According to ML-r2SCAN+rVV10, cubic BaF2 (110) on a tetragonal Ti3Ge (110) substrate (remark: this method failed a lab check) has an ideal work of separation of 1.07 J m⁻².

According to ML-r2SCAN+rVV10, cubic SrF2 (110) on a rhombohedral NaErS2 (0001) substrate (remark: this method failed a lab check) has an ideal work of separation of 0.72 J m⁻².